| Formula | Symmetry | Method | Predicted direct band gap [eV] |
|---|---|---|---|
| NiCa2BaC4O12 | P-1, no. 2 | ML-GW (G0W0@r2SCAN) | 6.51 |
| Be2HgTe3 | Fdd2, no. 43 | ML-HSE06 | 2.28 |
| NpNa2GeTe4 | P2/m, no. 10 | ML-r2SCAN+rVV10 | 0.63 |
| TlSrUBr6 | P-31c | ML-r2SCAN+U | 2.42 |
| CeRb2I3 | Immm, no. 71 | ML-HSE06 | 1.88 |
| N7H8O2Mo | P-1, no. 2 | ML-HSE06 | 3.11 |
| Bi2GeTiO7 | P2_12_12_1, no. 19 | ML-r2SCANh | 3.84 |
| Al2Fe3O8 | I222, no. 23 | ML-HSE06 | 1.68 |
| Ag2CuNbO4 | Cmcm | ML-HSE06 | 2.31 |
| CdAg4Si2S7 | Cc, no. 9 | ML-GW (G0W0@r2SCAN) | 2.77 |
| FeTiHO2F | P2/m, no. 10 | ML-HSE06 | 2.28 |
| MgAl2GeO6 | P-1 | ML-r2SCAN | 4.42 |
| TlIF6 | R-3, no. 148 | ML-r2SCAN | 3.81 |
| MgCa3Te4 | R-3m, no. 166 | ML-HSE06 | 3.09 |
| Rb3K3P2O8 | Fdd2, no. 43 | ML-HSE06 | 5.58 |
| Cu2MgSiSeS3 | Cm | ML-HSEsol | 2.81 |
| CaC2O6 | C2/m, no. 12 | ML-r2SCAN | 4.02 |
| C5H2Br2Se3 | P2_1/m, no. 11 | ML-r2SCAN+rVV10 | 2.11 |
| Ca3Y2As4 | R3m | ML-r2SCAN | 0.93 |
| C7H15BF3N3O3S | P-1, no. 2 | ML-r2SCAN+rVV10 | 4.67 |
| Sn2AgLiBr6 | R3, no. 146 | ML-r2SCAN+rVV10 | 3.05 |
| SnNiK2O4 | C2/c, no. 15 | ML-HSE06 | 3.51 |
| Cs2ClF | P4/nmm | ML-HSE06 | 6.40 |
| MgSr2RaSi2O8 | P-3, no. 147 | ML-HSE06 | 6.82 |